Estimates from a network trained on simulations for possibly hypothetical materials:

ML-r2SCAN predicts that Sc5Al4CuGe8Rh (space group I4/m, #87) has an estimated band gap of 0.0 eV. ML-HSE06 predicts that Pt3Rb2Se4 (space group Fmmm, #69) has an electronic permittivity of 6.4. ML-r2SCAN predicts that GaMg4Ge3 (space group Pmm2, #25) has a plasma frequency of 4.5 eV. ML-HSE06 predicts that the (001) face of Sn2Hf3S8 (space group C2/m, #12) (from the bulk band edges) has an ionization energy of 5.3 eV. ML-r2SCAN predicts that C16H19NO2S (space group P-1) (temperature: 300) has a mean lattice thermal conductivity with one isotope of each element at 300 K by the Boltzmann equation in r2SCAN of 1.4 W/(m K). ML-r2SCAN+rVV10 gives C4H14ZrN8O6 (space group C2, #5) a formation energy of -0.7 eV/atom. an ML model of the study of a defect (r2SCAN+rVV10, against HSE06's band edges) gives the Al_Ga defect in GaAgTeSe (space group I212121, #24) (remark: further charges may be stable) a defect's formation energy in mid-gap, under the growth that favours it of 0.1 eV. ML-r2SCAN+rVV10 predicts that hexagonal GaN(10-10) on triclinic Fe3Al2Si3(001) (remark: this method failed a lab check) has a work of separation of 2.7 J/m².